Estimated by a model fitted to DFT

Within ML-predicted HSE06, the Sn_Hf-Ni_i pair in monoclinic HfO2 is found to have a binding energy for Sn_Hf(-2) + Ni_i(-1) → Sn_Hf–Ni_i(-3) of 0.27 eV.
Within ML-estimated HSE06, the Be_Si-Ge_Si pair in 3C-SiC is found to have a binding energy for all-neutral constituents of -0.04 eV.
Within ML-HSE06, a complex of substitutional Si on the Al sublattice and a Si atom occupying an Al site in alpha-Al2O3 (R-3c) is found to have an equilibrium binding energy at mid-gap of -0.4 eV.
A C_N substitution next to Ti at a Ga site in wurtzite GaN (P63mc) was studied in ML-estimated HSE06, where its equilibrium binding energy at mid-gap equals 0.75 eV.
Within surrogate HSE06, a lithium atom at an interstitial site beside silicon on the aluminum site in 2H-AlN is found to have a binding energy (positive if they attract) (between neutral defects) of 1.58 eV.